formula  symmetry  theory  states at the Fermi level [per eV per atom]
Sc6Ni2Ge  P-62m  ML-r²SCAN  0.82